Output of a DFT surrogate for possibly hypothetical materials (not calculations)

[ML-DFT (r2SCAN)] amorphous Fe65P27B8 (remark: a learned potential made the glass; the modulus is about 15% above a fully relaxed glass's): Young's modulus = 156 GPa